- amorphous W58B21P13C8: ML-r2SCAN meta-GGA (remark: a learned potential made the glass) density 14.57 g/cm^3
- amorphous Co42Hf49W9: ML-r2SCAN meta-GGA (remark: a learned potential made the glass) density 13.32 g/cm^3
- amorphous Ti65Al25Mg10 oxide: ML-r2SCAN+rVV10 (remark: a learned potential made the glass) density 3.70 g/cm^3
- glassy Nb2O5–HfO2–PbO (42.9 mol% Nb2O5, 44.3 mol% HfO2, 12.9 mol% PbO): ML-r2SCAN+rVV10 (remark: a learned potential made the glass) density 6.01 g/cm^3
- glassy In29Sb45Se26 (at.%): ML-r2SCAN+rVV10 (remark: a learned potential made the glass) density 6.02 g/cm^3
- glassy Ni29Sc6B7Se58 (at.%): ML-r2SCAN meta-GGA (remark: a learned potential made the glass) density 5.07 g/cm^3
- amorphous Fe81Ta12W7: ML-r2SCAN meta-GGA (remark: a learned potential made the glass) density 10.29 g/cm^3
- glassy Al57Ga16Se27 (at.%): ML-r2SCAN+rVV10 (remark: a learned potential made the glass) density 3.77 g/cm^3